Predictions of a model fitted to DFT for materials that may not exist (not first-principles results):

TiMnSrN3 [C2/m, monoclinic] / ML-DFT-r2SCAN / shear modulus 65 GPa
SnGa18Cr2Se7 [C2/c, monoclinic] / ML-DFT-r2SCAN / shear modulus 25.2 GPa
GaHg2Ca4KC16 [P-3m1, trigonal] / ML-r2SCAN+rVV10 / shear modulus 61 GPa
V4Fe6SrO20 [P-1, triclinic] / ML-DFT-r2SCAN / shear modulus 46.6 GPa
Pr4Sr3Co2 [P2/m] / ML-DFT-r2SCAN / shear modulus 10.8 GPa
InIr2Pr2 [P4/mbm, tetragonal] / ML-DFT-r2SCAN / shear modulus 32.6 GPa
Y2NiRhSb2 [R-3m] / ML-DFT-r2SCAN / shear modulus 45.7 GPa
GaMg2LiSe4 [I-42m, tetragonal] / ML-r2SCAN+rVV10 / shear modulus 17.5 GPa